Values estimated by a neural network for real and hypothetical materials (not calculations).

[ML-r2SCAN on a learned potential's paths] gallium tantalum oxide GaTaO4 in No. 12, Va(O) migration, ion charge: -2, path: the easiest: migration energy = 0.81 eV
[ML-r2SCAN on a learned potential's paths] Ni-Zn-Al compound Ni6ZnAl in No. 225, Va(Zn) migration, path: the easiest: migration energy = 1.39 eV